formula & symmetry & system & functional & remark & result \\
\hline
Th2ZrNi4Bi2P2 & I-42m & - & ML-r²SCAN & - & m$_{h}$ 0.77 m_e \\
Mg$_{2}$As$_{2}$O$_{7}$ & C2/c & point defect Va$_{\mathrm{O}}$ (q = 0), O-rich & ML-r²SCAN & - & formation energy E$_{f}$ 2.16 eV \\
In$_{2}$BaO$_{4}$ & Pnma & point defect Va$_{\mathrm{Ba}}$, in the growth that favours it most & ML-r2SCAN with HSE06 band edges & further charges may be stable & energy of defect formation with the Fermi level at the gap centre 1.60 eV \\
rhombohedral La$_{4}$Ti$_{3}$O$_{12}$(0001)/cubic SiC$_{2}$N$_{4}$(100) junction & - & - & ML-r2SCAN+rVV10 & this method failed a lab check & ideal work of separation 1.05 J m-2 \\
Nb & P42/mnm & Nb migration by the vacancy mechanism, path: the easiest & ML-r2SCAN on a learned potential's paths & - & migration energy barrier 0.40 eV \\
ZrO$_{5}$Se & P2$_{1}$/m & (100) facet & ML-r2SCAN+rVV10 & - & ionization potential (IP) 8.43 eV \\
NbAsS$_{5}$ & P2$_{1}$/m & - & ML-r2SCAN+rVV10 & - & heat of formation -0.52 eV/atom \\
cubic ScAl$_{3}$(100)/Si$_{6}$P(10-11) (R-3m) junction, lattice match 2 & - & - & ML-r2SCAN+rVV10 & this method failed a lab check & ideal work of separation 2.21 J m-2 \\